Within ML-r²SCAN+rVV10 with HSE06 band edges, Si on Cd's site in CdZnSe2 (Cm) (in the growth that favours it most) (remark: further charges may be stable) is found to have an E_form (E_F at midgap) of 0.69 eV.